Values estimated by a neural network for possibly hypothetical materials (not simulated directly).

an ML model of a learned potential run on a-La0.46Si0.35Sc0.19O1.675 finished: mass density ρ_m = 4.71 g/cm^3
ML-r²SCAN with HSE06's shift run on amorphous Al72Hf15Ta13 oxide (remark: a learned potential made the glass; this method failed a lab check) finished: estimated Tauc gap = 5.17 eV
ML-DFT (r2SCAN) run on YTa5Nb3Pt3 [Immm] finished: plasma energy = 3.30 eV
ML-HSE06 with spin–orbit coupling run on In0.625Al0.375As0.4375P0.5625/In0.0625Ga0.9375P heterojunction, (001) orientation, at the in-plane lattice constant of GaAs (remark: this method failed a lab check) finished: ΔE_c (In0.0625Ga0.9375P relative to In0.625Al0.375As0.4375P0.5625) = -0.11 eV
ML-hybrid DFT (HSE06) run on Li7Y14CdCu7Se29 [P41] finished: high-frequency dielectric constant = 6.53
ML-r²SCAN+rVV10 run on amorphous Si61B39 oxynitride with 62% N (remark: a learned potential made the glass) finished: Young's modulus E = 148 GPa
ML-r²SCAN with hybrid band edges run on a-Zr0.6Dy0.4O1.8 gate dielectric on GaAs (remark: a learned potential made the glass; this method failed a lab check; 4f levels left out) finished: ΔE_c (Zr0.6Dy0.4O1.8 relative to GaAs) = 1.75 eV
ML-r²SCAN+rVV10 with HSE06 band edges run on Re(0001) coating on LaAlO3(10−10) finished: barrier height Φ_Bn = 1.87 eV
ML-r²SCAN+rVV10 with HSE06 band edges run on CdCN2(01-12)/Ba3In2O6(001) heterointerface finished: ΔE_v (CdCN2 relative to Ba3In2O6) = 0.57 eV
ML-hybrid DFT (HSE06) run on K4Ga3AlO8 [Pc] finished: heat of formation = -2.09 eV atom⁻¹
ML-DFT (r2SCAN) run on Ta2Si/InP(110) metal-semiconductor junction finished: interface energy = 1.18 J m⁻²
ML-r²SCAN with HSE06 band edges run on TiB/AlN(0001) metal-semiconductor junction (remark: this method failed a lab check) finished: barrier height Φ_Bn = 2.92 eV